Estimates, from a fitted model

# ML-estimated formation enthalpy [eV/at.]; ML-estimated Debye temperature Θ_D [kelvin]; ML-estimated thermal conductivity κ [W/mK]
BiV2HO7 = -1.95 322 1.38
rubidium rhenium bromide (Rb2ReBr6) = -1.23 124 0.65
CoBr3 = -0.59 147 1.28
TeBr4 (tellurium(IV) bromide) (P31c, #159) = -0.40 112 0.52
ZrF2 = -3.28 382 7.0
nickel telluride (Ni4Te) = -0.11 288 15.8
Ba5C2N6 = -0.89 219 1.93
intermetallic V3In2 = -0.03 330 5.5